A fitted model's guesses for known or invented materials (not calculations)

compound, symmetry, system, theory, ionization energy [eV]
Na2CaGeO4, Pmn2_1, (010)-oriented surface, ML-DFT (r2SCAN), 4.99
Y2ZnGeO6, Cc, (11-1) surface, ML-r²SCAN+rVV10, 6.03
CaPtSiO5, I222, (010)-oriented surface, ML-DFT (r2SCAN), 6.18
caesium bismuth bromide, R-3m, (0001)-oriented surface, ML-DFT (r2SCAN), 6.39